Machine-learning estimates, not calculations

Formula & Symmetry & System & Functional & Remark & Result \\
\hline
sapphire (Al2O3) & - & nearest-neighbor pair of F in place of one O atom and Be replacing an Al atom & ML-estimated HSE06 & shallow levels aren't counted & 0/-2 charge-state transition energy above the VBM 7.96 eV \\
3C-SiC & - & In_i(+3) & estimated r2SCAN & - & kinetic barrier to long-range diffusion 3.3 eV \\
monoclinic HfO2 & - & B on Hf's site next to W on Hf's site & estimated HSE06 & - & fixed-charge binding energy (q = +1) 1.11 eV \\
InGaZnO4 & P2/m & single W atom replacing In immediately neighbouring As on the Zn sublattice, an ordered alloy & ML-predicted HSE06 & - & binding energy (positive if they attract) (As_Zn(+1) + W_In(+3) → As_Zn–W_In(+4)) -0.73 eV \\
bulk 2H-WS2 & - & nearest-neighbor pair of Mo at a W site and In on the W site & estimated HSE06 & - & binding energy (positive if they attract) (In_W(-1) + Mo_W(0) → In_W–Mo_W(-1)) -0.15 eV \\
InGaAs2 & - & mobile interstitial Mn carrying total charge +1, ordered zinc-blende & surrogate r2SCAN & - & migration barrier 0.44 eV \\
cubic calcium difluoride (CaF2) & Fm-3m, No. 225 & interstitial vanadium diffusion, fluorite-type, q=+3 & estimated r2SCAN & - & migration barrier 2.04 eV \\
zinc-blende ZnSe & - & substitutional sodium on the zinc sublattice beside an arsenic atom occupying a zinc site & surrogate HSE06 & - & complex binding energy with E_F at the valence band's top 0.59 eV \\
monoclinic ZrO2 & P21/c & In on Zr's site next to W on Zr's site & ML-HSE06 & - & binding energy associated with In_Zr(-1) + W_Zr(+1) → In_Zr–W_Zr(0) 0.35 eV \\
Y3Al5O12 & Ia-3d & -1 state of mobile interstitial As, garnet & estimated HSE06 & - & migration barrier 0.71 eV \\
YF3 & Pnma & Cu on interstitial sites with charge +1, orthorhombic & ML-r2SCAN & - & migration enthalpy 1.08 eV \\
β-Ga2O3 & C2/m & tungsten replacing a gallium atom paired with an extra, interstitial chromium atom & surrogate HSE06 & - & binding energy of the complex formed via W_Ga(+1) + Cr_i(+1) → W_Ga–Cr_i(+2) -0.15 eV \\
diamond (C) & - & complex of an Al_C substitution and a F_i interstitial & ML-estimated HSE06 & - & pair binding energy for a Fermi level at the valence band's top 2.94 eV \\
wurtzite BeO & P63mc & Be interstitial beside W in place of one Be atom & estimated HSE06 & shallow levels aren't counted & -2/-3 level, VBM-referenced 9.34 eV \\
diamond cubic Si & Fd-3m & nearest-neighbor pair of an extra, interstitial sodium atom and substitutional silver on the silicon sublattice & ML-predicted HSE06 & - & pair binding energy at total charge -1 1.13 eV \\
ZrSiO4 & - & 0 state of interstitially diffusing Pt, zircon-type & ML-estimated r2SCAN & - & migration energy 0.33 eV \\